# Learned estimates of DFT results

formula & symmetry & functional & estimated slope of E$_{g}$ versus the natural logarithm of volume [eV] \\
\hline
Sr2ZrP4 & Fdd2 & ML-r2SCAN+rVV10 & 0.75 \\